Estimates for ideal, clean interfaces

Pm-3m AuZn(100) on Pm-3n Nb3Ge(100) by ML-predicted r²SCAN+rVV10 -> interfacial work of separation 3.52 J/m^2
YAg(110) on top of PbSb₂O₆(101̄2) by ML-predicted r²SCAN+rVV10 (remark: this method failed a lab check: work of separation) -> interfacial work of separation 3.96 J/m^2
NdTe(100) on top of ScSb(100) by ML-predicted r²SCAN+rVV10 -> interfacial work of separation 0.84 J/m^2
Ti₅Al₂C₃(0001) on top of TlI(010) by ML-predicted r²SCAN+rVV10 (remark: this method failed a lab check: work of separation) -> interfacial work of separation 1.34 J/m^2
VN(100) on top of Ru₂Si(010) by ML-predicted r²SCAN+rVV10 -> interfacial work of separation 2.72 J/m^2
Fe₂O₃(0001) on top of ZnTiO₃(0001) by ML-predicted r²SCAN+rVV10 -> interfacial work of separation 1.84 J/m^2
HfSiS(001) on top of ZnIn₂Se₄(100) by ML-predicted r²SCAN+rVV10 (remark: this method failed a lab check: work of separation) -> interfacial work of separation 0.21 J/m^2
Lu(101̄0) on top of ZnSe(100) by ML-predicted r²SCAN+rVV10 (remark: this method failed a lab check: work of separation) -> interfacial work of separation 2.75 J/m^2
KAgO(101) on top of AlN(112̄0) by ML-predicted r²SCAN+rVV10 -> interfacial work of separation 1.05 J/m^2
P3112 V6C5(0001) on Pm-3m YbHg(110) by ML-predicted r²SCAN+rVV10 -> interfacial work of separation 2.6 J/m^2
Ca(001) bonded to WSi-terminated W₅Si₃(110) by ML-predicted r²SCAN+rVV10 (remark: this method has passed no lab check, and failed one on pairs that react) -> interfacial work of separation 2.5 J/m^2
RuAl(110) on TiO2-ended BaTiO3(001) (cubic perovskite structure) by ML-predicted r²SCAN+rVV10 (remark: this method failed a lab check: a work of adhesion's change between two substrates) -> interfacial work of separation 1.99 J/m^2